Neural-network predictions for real and hypothetical materials (not calculations)

Within ML-r²SCAN, Sn(TeO3)2 (P21) (remark: without LO-TO splitting) is found to have a top zone-centre optical mode of 799 1/cm.
Within ML-r²SCAN, Ag2Ni3F8 (C2/m) is found to have an average electron effective mass of 0.55 m0.